Estimates, from a fitted model

For each compound: ML-estimated volume per atom [Å³]; ML-estimated temperature of fusion [kelvin]; ML-estimated θ_D [K]
CsBiSiO4 is 18.1, 1197, 257
BaS0.96Pd0.04 (Fm-3m) is 32, 2190, 236
Ca<sub>2</sub>AuF<sub>7</sub> is 14.0, 1038, 307
CuGeF6 is 12.2, 798, 328
LiGdPdO3 is 12.4, 1763, 396
CsNa2ScP2O8 is 13.6, 1470, 462
Ba<sub>0.9</sub>Sr<sub>0.1</sub>Tb<sub>2</sub>Te<sub>4</sub> is 35, 1694, 180
LaNb<sub>3</sub>W<sub>2</sub>O<sub>15</sub> is 13.3, 1508, 374
CePtSe is 23, 1832, 218
CdAg<sub>2</sub>SnSe<sub>4</sub> is 27, 1084, 167
ZrP3HSe2I2O6 is 21, 783, 199
RbNa<sub>8</sub>In<sub>3</sub>P<sub>6</sub> (#62) is 25, 1020, 285
La<sub>5</sub>Zr<sub>2</sub>CuS<sub>5</sub>O<sub>7</sub> is 17.7, 1986, 356
LuGe6Se3I9 is 34, 702, 145
Si3AgH3N2 is 13.9, 799, 371
BaLi<sub>2</sub>MnRu<sub>2</sub>O<sub>8</sub> is 11.5, 1415, 399